compound	space group	theory	binding energy of the electron polaron [meV]
monoclinic AgZnInTe$_3$	Cm	ML-r2SCAN+rVV10 and r2SCAN	3
cubic Rb$_3$Sb	Fm$\bar{3}$m	ML-r2SCAN meta-GGA	13
hexagonal Ba(OH)At	P6$_3$mc	ML-r2SCAN meta-GGA	54
monoclinic Na$_2$USn$_2$S$_6$	C2/m	ML-r2SCAN+rVV10 and r2SCAN	99
monoclinic RaO$_2$	C2/c	ML-r2SCAN meta-GGA	136
monoclinic La$_2$Si$_2$O$_7$	P2$_1$/m	ML-r2SCAN meta-GGA	308
NaMgP3O9	P-6c2	ML-r2SCAN meta-GGA	185
orthorhombic La$_2$Y$_3$O$_5$F$_5$	Imm2	ML-r2SCAN meta-GGA	291
tetragonal Li$_5$Tb$_4$Si$_4$O$_{16}$F	I$\bar{4}$	ML-r2SCAN meta-GGA	205
trigonal LuCuTe$_2$	P3m1	ML-r2SCAN+rVV10 and r2SCAN	12
orthorhombic Hg$_2$SiS$_3$	Imm2	ML-r2SCAN meta-GGA	26
Bi10O12(SO4)3	C2	ML-r2SCAN meta-GGA	152